Approximate values from a learned model for possibly hypothetical materials (not simulated directly)

ML-HSE06 hybrid DFT gives Se incorporated on the Br sublattice (SeBr) in rhombohedral ordered MgBr$_{0.5}$Cl$_{1.5}$ (space group No. 166) (remark: further charges may be stable) a transition level above valence band (+1/0) of 1.42 eV.
ML-r²SCAN with HSE06 band edges gives Te incorporated on the Sb sublattice (TeSb) in monoclinic Li$_5$SbO$_5$ (space group No. 12) (remark: further charges may be stable) a transition level above valence band (+1/0) of 3.67 eV.
ML-HSE06 hybrid DFT predicts that P incorporated on the Sb sublattice (PSb) in monoclinic BiSb$_3$O$_9$ (space group No. 11) (remark: further charges may be stable) has a transition level above valence band (+1/0) of 0.77 eV.
ML-DD-RSH-CAM predicts that N vacancy in Sr3AlN3 (space group P63/m) (remark: further charges may be stable) has a transition level above valence band (+1/0) of 1.86 eV.
ML-r²SCAN with HSE06 band edges gives an Al self-interstitial ($\mathrm{Al_{i}}$) in rhombohedral ordered In$_{1.5}$Al$_{0.5}$O$_3$ (space group No. 148) (remark: further charges may be stable) a transition level above valence band (+1/0) of 3.33 eV.
ML-r²SCAN+rVV10 with HSE06 band edges gives Mg on Cu's site in Cu2MgSiTe4 (space group I-42m) (remark: further charges may be stable) a transition level above valence band (+1/0) of 1.51 eV.
ML-HSE06 hybrid DFT predicts that Cl incorporated on the O sublattice (ClO) in orthorhombic TiPbO$_4$ (space group No. 29) (remark: further charges may be stable) has a transition level above valence band (+1/0) of 2.58 eV.
ML-HSE06 hybrid DFT predicts that Ti incorporated on the O sublattice (TiO) in monoclinic Nb$_7$LaO$_{12}$ (space group No. 14) (remark: further charges may be stable) has a transition level above valence band (+1/0) of 0.65 eV.
ML-HSE06 hybrid DFT predicts that Al incorporated on the Mg sublattice (AlMg) in trigonal ZnMg$_2$O$_3$ (space group No. 164) (remark: further charges may be stable) has a transition level above valence band (+1/0) of 5.01 eV.
ML-HSE06 hybrid DFT gives Pd incorporated on the Mg sublattice (PdMg) in rock salt MgO (remark: further charges may be stable) a transition level above valence band (+1/0) of 2.30 eV.
ML-r²SCAN+rVV10 with HSE06 band edges gives a missing H atom (VH) in monoclinic C$_9$H$_7$PO$_4$Zn (space group No. 15) (remark: further charges may be stable) a transition level above valence band (+1/0) of 1.98 eV.
ML-DD-RSH-CAM predicts that Mg on Cu's site in Cu2CdSiTe2Se2 (space group Fmm2) (remark: further charges may be stable) has a transition level above valence band (+1/0) of 1.39 eV.
ML-HSE06 hybrid DFT gives P vacancy in CdInPS (space group R3m) (remark: further charges may be stable) a transition level above valence band (+1/0) of 1.20 eV.
ML-r²SCAN+rVV10 with HSE06 band edges predicts that interstitial O in CaO (space group Fm-3m) (remark: further charges may be stable) has a transition level above valence band (+1/0) of 0.37 eV.
ML-HSE06 hybrid DFT gives an O self-interstitial ($\mathrm{O_{i}}$) in orthorhombic Zn$_2$HgO$_3$ (space group No. 43) (remark: further charges may be stable) a transition level above valence band (+1/0) of 0.65 eV.
ML-r²SCAN with HSE06 band edges predicts that Si on Hf's site in HfO2 (space group Pbca) (remark: further charges may be stable) has a transition level above valence band (+1/0) of 0.97 eV.
ML-DD-RSH-CAM predicts that F vacancy in BaSeF (space group Cmce) (remark: further charges may be stable) has a transition level above valence band (+1/0) of 1.59 eV.
ML-r²SCAN+rVV10 with HSE06 band edges predicts that Sb incorporated on the Sn sublattice (SbSn) in orthorhombic SnCaSe$_2$ (space group No. 31) (remark: further charges may be stable) has a transition level above valence band (+1/0) of 0.67 eV.
ML-DD-RSH-CAM predicts that Sr incorporated on the Ba sublattice (SrBa) in orthorhombic Bi$_2$Ba$_2$O$_7$ (space group No. 74) (remark: further charges may be stable) has a transition level above valence band (+1/0) of 1.01 eV.
ML-r²SCAN+rVV10 with HSE06 band edges gives Al incorporated on the Zn sublattice (AlZn) in tetragonal SnZn$_2$Se$_4$ (space group No. 82) (remark: further charges may be stable) a transition level above valence band (+1/0) of 1.72 eV.
ML-r²SCAN with HSE06 band edges gives F incorporated on the O sublattice (FO) in orthorhombic ZnC$_3$O$_6$ (space group No. 65) (remark: further charges may be stable) a transition level above valence band (+1/0) of 2.95 eV.
ML-DD-RSH-CAM gives a H interstitial ($\mathrm{H_{i}}$) in cubic Li$_3$Ta$_3$Sb$_4$ (space group No. 220) (remark: further charges may be stable) a transition level above valence band (+1/0) of 0.61 eV.
ML-r²SCAN+rVV10 with HSE06 band edges predicts that Al incorporated on the Zn sublattice (AlZn) in monoclinic ordered Mg$_{0.5}$Zn$_{0.5}$Se (space group No. 8) (remark: further charges may be stable) has a transition level above valence band (+1/0) of 2.95 eV.
ML-r²SCAN with HSE06 band edges gives Eu incorporated on the K sublattice (EuK) in tetragonal K$_8$As$_2$O (space group No. 109) (remark: further charges may be stable) a transition level above valence band (+1/0) of 1.18 eV.